Estimates for ideal, clean interfaces

With ML-r²SCAN+rVV10, we obtain for VIr₃ (100) [Pm-3m] on top of platinum diselenide (0001) [P-3m1] a work of separation per unit area of 2.33 J m-2.